Machine-learning estimates for materials that may not exist (not calculations).

Sn–Ge–P–Te glass (20 at.% Sn, 29 at.% Ge, 40 at.% P and 11 at.% Te) by ML-r2SCAN+rVV10 (remark: a learned potential made the glass) => formation energy per atom 0.0 eV per atom
Si0.61Pb0.32B0.07Ox glass by ML-r2SCAN+rVV10 (remark: a learned potential made the glass) => formation energy per atom -2.5 eV per atom
amorphous Fe47B48W5 by ML-r²SCAN (remark: a learned potential made the glass) => formation energy per atom 0.0 eV per atom
Si0.66Al0.16Na0.1Ti0.08Ox glass by ML-r2SCAN+rVV10 (remark: a learned potential made the glass) => formation energy per atom -3.0 eV per atom
Zn0.51Ta0.34Zr0.15Ox glass by ML-r2SCAN+rVV10 (remark: a learned potential made the glass) => formation energy per atom -2.6 eV per atom
Tl–Cr glass (77 at.% Tl and 23 at.% Cr) by ML-r2SCAN+rVV10 (remark: a learned potential made the glass) => formation energy per atom 0.1 eV per atom
amorphous Sb34Ge14Te52 by ML-r2SCAN+rVV10 (remark: a learned potential made the glass) => formation energy per atom 0.0 eV per atom
Sr0.62Si0.38Ox glass by ML-r2SCAN+rVV10 (remark: a learned potential made the glass) => formation energy per atom -3.2 eV per atom
Ta0.31Hf0.25Si0.25Zr0.19Ox glass by ML-r2SCAN+rVV10 (remark: a learned potential made the glass) => formation energy per atom -3.3 eV per atom
Al–C–N–H glass (31 at.% Al, 19 at.% C, 24 at.% N and 26 at.% H, ρ = 2.713 g/cm³) by ML-r2SCAN+rVV10 (remark: a learned potential made the glass) => formation energy per atom -0.7 eV per atom
La0.66Si0.26Ge0.08Ox glass by ML-r2SCAN+rVV10 (remark: a learned potential made the glass) => formation energy per atom -3.4 eV per atom
amorphous Zr85P15 by ML-r²SCAN (remark: a learned potential made the glass) => formation energy per atom -0.4 eV per atom
germanium titanium oxide glass (Ti/(Ge+Ti) = 0.08) by ML-r2SCAN+rVV10 (remark: a learned potential made the glass) => formation energy per atom -1.8 eV per atom
Al0.64K0.36Ox glass by ML-r2SCAN+rVV10 (remark: a learned potential made the glass) => formation energy per atom -2.9 eV per atom
amorphous Ta49Hf27Ge14Si10 oxide by ML-r2SCAN+rVV10 (remark: a learned potential made the glass) => formation energy per atom -3.0 eV per atom
Si-B-O-N glass (cation ratio Si:B = 82:18, N/(N+O) = 0.74) by ML-r2SCAN+rVV10 (remark: a learned potential made the glass) => formation energy per atom -1.4 eV per atom
amorphous Si55N45 oxide by ML-r2SCAN+rVV10 (remark: a learned potential made the glass) => formation energy per atom -2.2 eV per atom
Fe–Si–B glass (53 at.% Fe, 9 at.% Si and 38 at.% B) by ML-r²SCAN (remark: a learned potential made the glass) => formation energy per atom 0.0 eV per atom
Si-Hf-O-N glass (cation ratio Si:Hf = 51:49, N/(N+O) = 0.45) by ML-r2SCAN+rVV10 (remark: a learned potential made the glass) => formation energy per atom -2.4 eV per atom
amorphous La60Zr31Te9 oxide by ML-r2SCAN+rVV10 (remark: a learned potential made the glass) => formation energy per atom -3.5 eV per atom
In0.52Zn0.35Sc0.13Ox glass by ML-r2SCAN+rVV10 (remark: a learned potential made the glass) => formation energy per atom -2.0 eV per atom
Si0.527C0.473:H glass (7 at.% H, ρ = 2.660 g/cm³) by ML-r2SCAN+rVV10 (remark: a learned potential made the glass) => formation energy per atom 0.2 eV per atom
Pb–Sb–Te–Se glass (21 at.% Pb, 15 at.% Sb, 22 at.% Te and 42 at.% Se) by ML-r2SCAN+rVV10 (remark: a learned potential made the glass) => formation energy per atom -0.2 eV per atom
Si-Al-Sr-O-N glass (cation ratio Si:Al:Sr = 76:15:9, N/(N+O) = 0.6) by ML-r2SCAN+rVV10 (remark: a learned potential made the glass) => formation energy per atom -1.8 eV per atom